Source of all values: a machine-learned model estimating the named method's output, not calculations or measurements. Some random noise has been added.

Within ML-estimated HSE06, the binding energy (positive if they attract) (between neutral defects) for the Vac_O–Cu_i center in cuprite cuprous oxide comes to about 0.98 eV.
The value we adopt for the ML-estimated HSE06 total complex binding energy (summed formation energies of the neutral constituents minus that of the neutral cluster) of a single Bi2MgV defect in diamond cubic Si (Fd-3m) is 5.7 eV.
With the ML-estimated r²SCAN+rVV10 functional, the work of separation (relaxed separated slabs minus the joined interface, per unit area, with the impurity on its preferred side) for Ba (110) deposited over F at a coverage of 1.33 ML on Zr-ended ZrB2 (0001) (remark: this method has passed no lab check, and failed one on pairs that react) works out to about 1.36 J m-2.
For the Zn interstitial located at the Si (100)/V3Ge boundary (remark: an idealized interface), the best-site segregation energy (interface minus semiconductor interior) expected from ML-estimated r²SCAN is -1.41 eV.
For the work of separation after relaxation for W (110) bonded to HfC (001) with Ti at 8.2 atoms per nm² in between (remark: not checked against measurements), the ML-estimated r²SCAN value is about 2.73 J m-2.
The predicted Eb (neutral defects, energy released on pairing) for the lithium–selenium complex (Li(Ga)–Se(O)) in beta-Ga2O3, using ML-estimated HSE06, is 1.7 eV.
According to ML-estimated r²SCAN+rVV10, the interfacial work of separation (both surfaces relaxed, impurity retained by the one that binds it more strongly) for an interface holding Si at 5.0 atoms per nm² between Cu (001) and TiC (110) (remark: this method has passed no lab check, and failed one on pairs that react) equals 2.7 J m-2.
Evaluating the binding energy (separated minus paired, all defects neutral) for the nearest-neighbour pair of Si occupying one Se site and substitutional Sb on the Mo site in MoSe2 monolayer with ML-estimated HSE06 gives 1.06 eV.
Property: trap binding energy (last interstitial only, all species neutral, positive if trapped); system: Zr at an interstitial site added to a dopant-vacancy complex of composition Zn2V in diamond-cubic Ge (Fd-3m); ML-estimated HSE06 value: 2.43 eV.
Here the binding energy Eb (neutral defects, positive means attraction) for Nb on Y's site next to Te on O's site in cubic Y2O3 (Ia-3) is given by ML-estimated HSE06 as about 0.7 eV.
ML-estimated HSE06 | S on As's site next to interstitial B in cubic BAs (F-43m) | pair binding energy (neutral pair from neutral constituents, isolated defects minus complex) | about 1.7 eV
Next is In on a host lattice site at an interface site in the Y3Au2/Si (100) stack (remark: an idealized interface), where ML-estimated r²SCAN puts the segregation energy per dopant atom at -1.44 eV.
